Neural-network predictions for known or invented materials (not first-principles results):

[ML-r2SCAN, quasi-harmonic to first order] C15H7N3S2 in P2_1/m, monoclinic: direction-averaged linear expansion coefficient αL(300 K) computed with the r2SCAN functional = 21.2 ppm/K